Surrogate-model predictions

Task: estimate the estimated r²SCAN+rVV10 result for a film of titanium ditelluride (0001) on copper dialuminide (211).
Answer: work of separation W_sep 0.8 J/m2

Task: estimate the estimated r²SCAN+rVV10 result for a film of niobium monoboride (111) on molybdenum monocarbide (10-10).
Answer: work of separation W_sep 5.1 J/m2

Q: What does estimated r²SCAN+rVV10 give for P-3m1 TiTe2(0001) on Pnma Pt2Ge3(001)?
A: The work of separation W_sep is 0.7 J/m2.

Task: estimate the estimated r²SCAN+rVV10 result for a film of barium oxide (100) on osmium diphosphide (101).
Answer: work of separation W_sep 0.8 J/m2

Q: What does estimated r²SCAN+rVV10 give for a film of erbium arsenide (100) on gold(111)?
A: The work of separation W_sep is 1.7 J/m2.

Task: estimate the estimated r²SCAN+rVV10 result for R-3c TeO3(01-12) on P212121 ZnO2H2(001).
Answer: work of separation W_sep 2.6 J/m2

Task: estimate the estimated r²SCAN+rVV10 result for a film of Sr3As4(010) on magnesium oxide (100).
Answer: work of separation W_sep 0.4 J/m2

Task: estimate the estimated r²SCAN+rVV10 result for Fd-3m LaMg2(100) on P-3m1 Ag2F(01-11).
Answer: work of separation W_sep 3.2 J/m2

Q: What does estimated r²SCAN+rVV10 give for a film of V3S(100) on Ca3PN(100) (remark: this method failed a lab check: work of separation)?
A: The work of separation W_sep is 2.3 J/m2.

Q: What does estimated r²SCAN+rVV10 give for a film of potassium tantalate (110) on gallium selenide (0001) (P63/mmc)?
A: The work of separation W_sep is 0.3 J/m2.

Q: What does estimated r²SCAN+rVV10 give for P4/mbm Nb3Si2(100) on Pnma Pt2Ge3(201)?
A: The work of separation W_sep is 3.3 J/m2.

Q: What does estimated r²SCAN+rVV10 give for a film of silver(110) on bismuth oxyselenide (103) (remark: this method failed a lab check: work of separation)?
A: The work of separation W_sep is 1 J/m2.